Machine-learning estimates for known or invented materials:

When a (011)-oriented MoNi₃Ga₃Al₃O₁₅ surface [Imma] is calculated with ML-r²SCAN+U, the E_vac − E_VBM is 6.1 eV.
We ran ML-r²SCAN on a (010)-oriented KN₅ surface [Pnma] and found that its E_vac − E_VBM is 5.8 eV.
We ran ML-r²SCAN on the (112) surface of Cs7SbSe2 [I4/mmm] and found that its E_vac − E_VBM is 1.7 eV.
We ran ML-r²SCAN on a (010)-oriented AlZn₂LiS₄ surface [Pc] and found that its E_vac − E_VBM is 6.5 eV.